Estimated by a model fitted to DFT

cubic SrCl2 (111) grown on monoclinic Te2O5 (10-1) was studied in ML-predicted r2SCAN+rVV10, where its work of separation equals 0.46 J/m².
Within ML-predicted r2SCAN+rVV10, Ir(111) on B-ended ScB2(11−21) (aluminium diboride structure) (remark: this method has passed no lab check, and failed one on pairs that react) is found to have a work of separation of 5.27 J/m².
Within ML-predicted r2SCAN+rVV10, cubic NbRh3 (100) grown on cubic TiW (111) [bcc (111)] is found to have a work of separation of 5.31 J/m².
tetragonal TaAs (001) grown on tetragonal Cu2CdGeTe4 (110) was studied in ML-predicted r2SCAN+rVV10 (remark: this method failed a lab check: work of separation), where its work of separation equals 2.75 J/m².
cubic LaPd3 (111) grown on tetragonal BaHCl (001) was studied in ML-predicted r2SCAN+rVV10 (remark: this method failed a lab check: work of separation), where its work of separation equals 0.56 J/m².
Within ML-predicted r2SCAN+rVV10, cubic NbN (100) grown on tetragonal Ca4P2O (001) (remark: this method failed a lab check: work of separation) is found to have a work of separation of 1.05 J/m².
orthorhombic V2B3 (010) grown on tetragonal ZnGa2Te4 (100) was studied in ML-predicted r2SCAN+rVV10 (remark: this method failed a lab check: work of separation), where its work of separation equals 1.91 J/m².
Pm-3m NbO(100) on Fm-3m Ac(111) was studied in ML-predicted r2SCAN+rVV10, where its work of separation equals 1.87 J/m².
P63/mmc Dy(0001) on 6H SiC(10-10) was studied in ML-predicted r2SCAN+rVV10 (remark: this method failed a lab check: work of separation), where its work of separation equals 4.13 J/m².
Within ML-predicted r2SCAN+rVV10, a Ce (001)/rutile-type TiO2 (110) stack (remark: this method failed a lab check: a work of adhesion's change between two substrates) is found to have a work of separation of 2.82 J/m².
orthorhombic PtGe (001) grown on monoclinic Ti8Se3 (001) was studied in ML-predicted r2SCAN+rVV10, where its work of separation equals 2.73 J/m².
Within ML-predicted r2SCAN+rVV10, orthorhombic Cu3Sn (021) grown on orthorhombic Zr2Se (010) is found to have a work of separation of 2.49 J/m².
a Ti (0001)/N-terminated Ti3AlN (001) stack was studied in ML-predicted r2SCAN+rVV10 (remark: this method has passed no lab check, and failed one on pairs that react), where its work of separation equals 3.83 J/m².
cubic LaRh2 (111) grown on tetragonal Pt3Ge (211) was studied in ML-predicted r2SCAN+rVV10, where its work of separation equals 3.57 J/m².
Within ML-predicted r2SCAN+rVV10, Fm-3m GeTe(111) on Fm-3m HfO2(111) is found to have a work of separation of 0.46 J/m².
Within ML-predicted r2SCAN+rVV10, cubic CaTe (100) grown on tetragonal Ca4As2O (001) is found to have a work of separation of 1.06 J/m².
Within ML-predicted r2SCAN+rVV10, P63/mmc Mg(0001) on I4/mcm V5Si3(101) is found to have a work of separation of 2.24 J/m².
P-3m1 Ni2In3(10-10) on P63/mmc La(0001) was studied in ML-predicted r2SCAN+rVV10, where its work of separation equals 2.76 J/m².
Within ML-predicted r2SCAN+rVV10, P6/mmm SrPd5(10-10) on Pm-3m SrMg(111) is found to have a work of separation of 3.48 J/m².
tetragonal Ni2B (110) grown on tetragonal ZrO2 (100) was studied in ML-predicted r2SCAN+rVV10 (remark: this method failed a lab check: work of separation), where its work of separation equals 1.98 J/m².
Within ML-predicted r2SCAN+rVV10, P4/mmm BaNb4O6(001) on Fm-3m InTe(110) is found to have a work of separation of 0.92 J/m².
orthorhombic BaAg2 (112) grown on monoclinic SrBiO3 (10-1) was studied in ML-predicted r2SCAN+rVV10 (remark: this method failed a lab check: work of separation), where its work of separation equals 2.08 J/m².
Within ML-predicted r2SCAN+rVV10, cubic Si (110) grown on cubic RbBr (110) is found to have a work of separation of 0.35 J/m².
hexagonal Be (0001) grown on cubic Mo3Si (111) was studied in ML-predicted r2SCAN+rVV10, where its work of separation equals 3.98 J/m².